Estimated by a model fitted to DFT

* tetragonal Ti5Te4(110) covered by tetragonal TaMoN(001): estimated r²SCAN+rVV10 work of interfacial separation 0.92 J/m2